Predictions of a model fitted to DFT for possibly hypothetical materials (not calculations)

Fm-3m CaS(100) on P3221 SiO2(10-11), fit 3
functional: ML-r2SCAN+rVV10 with HSE06 band edges
conduction offset (film less substrate): -1.77 eV

Ge(100)/AlP(110) interface
functional: ML-r2SCAN+rVV10 with HSE06 band edges
conduction offset (film less substrate): 0.06 eV